# Surrogate-model predictions (not calculations)

Al3VC (P6_3mc) by ML-HSE => estimated bandgap energy 0.00 eV
CuTe3 (P6_3mc), (10-10) face by ML-r2SCAN+rVV10 => γ_surf 0.31 J/m²
Zr2Si on ZnO(0001) by ML-r2SCAN with HSE06 band edges (remark: this method failed a lab check) => Schottky barrier height for electrons -0.54 eV
Y3Ho15TaRe6O43 (Amm2) by ML-r²SCAN => formation energy -3.26 eV per atom